AgMg2InS4 [P3m1] was studied in ML-r2SCAN+rVV10, where its bulk modulus K equals 62 GPa. Na2LaYTe4 [P2/m] was studied in ML-r2SCAN+rVV10, where its bulk modulus K equals 33.2 GPa.